Estimates, from a fitted model

ML-estimated Debye temperature [kelvin]:
BaGaSn, 230
LaCu₄Au, 250
Sr₂CuTe₀.₂₁W₀.₇₉O₆, 370
Zr₂Ni₀.₂Fe₀.₈, 250
YBiPt₂, 200
Mn₂Ge₀.₀₄Sb₀.₉₆, 230
EuSb2Cu, 190
Nb(FeBi)₆, 210
YGa3, 280
rhodium tribromide, 160
NaLi₄P₂, 500
AsRhZn₃, 270
MnZn2Te2 (P21/m), 190
GdFe3C2, 450
Ba₀.₂₈Sr₀.₇₂Pb₃, 130
NaSb₃H₂O₉, 470